# Predictions of a model fitted to DFT (not calculations)

Task: estimate the ML-r²SCAN+rVV10 result for VO(AsO4) (vanadyl arsenate) (Pm).
Answer: highest phonon frequency 1079 cm-1

Task: estimate the ML-r²SCAN result for Ga2GeTe (I-42d).
Answer: highest phonon frequency 279 cm-1

Task: estimate the ML-r²SCAN result for K5RbNa27In7O26 (Aem2).
Answer: highest phonon frequency 617 cm-1

Task: estimate the ML-r²SCAN+rVV10 result for Mg3BiSb (P3m1).
Answer: highest phonon frequency 279 cm-1

Q: What does ML-r²SCAN give for Ca4SiO6 (R-3c)?
A: The highest phonon frequency is 787 cm-1.

Q: What does ML-r²SCAN give for LiGdAlSb2P3 (P6_3/mmc)?
A: The highest phonon frequency is 425 cm-1.

Task: estimate the ML-r²SCAN result for TlSeCN (Pbcm).
Answer: highest phonon frequency 2060 cm-1

Q: What does ML-r²SCAN give for Mg4Ti4Co8Bi7Sb (P2)?
A: The highest phonon frequency is 305 cm-1.

Q: What does ML-r²SCAN+U give for BaMnTeO6 (P312)?
A: The highest phonon frequency is 708 cm-1.

Q: What does ML-r²SCAN give for Ca2Zn10Si7Ir7Au4 (Pm)?
A: The highest phonon frequency is 434 cm-1.

Task: estimate the ML-r²SCAN result for Cu2FeS3 (Cc).
Answer: highest phonon frequency 362 cm-1

Q: What does ML-r²SCAN give for Na2ZnH4 (I4/mmm)?
A: The highest phonon frequency is 1718 cm-1.

Q: What does ML-r²SCAN give for GaF3 (Pnma)?
A: The highest phonon frequency is 685 cm-1.

Task: estimate the ML-r²SCAN+rVV10 result for Mg5CaSe6 (C2/m).
Answer: highest phonon frequency 319 cm-1

Task: estimate the ML-r²SCAN+rVV10 result for TiSe2S (P2_1/m).
Answer: highest phonon frequency 420 cm-1

Q: What does ML-r²SCAN give for SrPd2H2 (Pma2)?
A: The highest phonon frequency is 1529 cm-1.

Q: What does ML-r²SCAN give for TiZrSb (F-43m)?
A: The highest phonon frequency is 253 cm-1.

Task: estimate the ML-r²SCAN result for Au2Ga (Pnma).
Answer: highest phonon frequency 193 cm-1

Q: What does ML-r²SCAN give for ZnBeS2 (I-42d)?
A: The highest phonon frequency is 608 cm-1.

Task: estimate the ML-r²SCAN result for TmZn2 (Imma).
Answer: highest phonon frequency 211 cm-1

Task: estimate the ML-r²SCAN+rVV10 result for NiZnGeSe4 (P2_1/c).
Answer: highest phonon frequency 303 cm-1

Task: estimate the ML-r²SCAN+rVV10 result for Ca2SiS4 (calcium thiosilicate) (P2_1/c).
Answer: highest phonon frequency 581 cm-1

Task: estimate the ML-r²SCAN+U result for BiGeTiO6 (P4_2nm).
Answer: highest phonon frequency 740 cm-1

Task: estimate the ML-r²SCAN result for Sr2NaBiO6 (P2_1/c).
Answer: highest phonon frequency 683 cm-1

Task: estimate the ML-r²SCAN result for In2TiO5 (Cmcm).
Answer: highest phonon frequency 817 cm-1

Task: estimate the ML-r²SCAN result for InMg2Pd (P4/mcc).
Answer: highest phonon frequency 276 cm-1

Q: What does ML-r²SCAN give for Hf3MgCd10O17 (P-1)?
A: The highest phonon frequency is 671 cm-1.

Q: What does ML-r²SCAN+U give for Ca2Mn4ReRh6O18 (R-3m)?
A: The highest phonon frequency is 721 cm-1.

Task: estimate the ML-r²SCAN+rVV10 result for MnSiSe4 (P2/m).
Answer: highest phonon frequency 368 cm-1

Q: What does ML-r²SCAN give for perovskite calcium stannate?
A: The highest phonon frequency is 740 cm-1.

Task: estimate the ML-r²SCAN+rVV10 result for Ca6Be3In6CoSe19 (P31m).
Answer: highest phonon frequency 512 cm-1

Q: What does ML-r²SCAN give for Zn2MnGa (Fm-3m)?
A: The highest phonon frequency is 233 cm-1.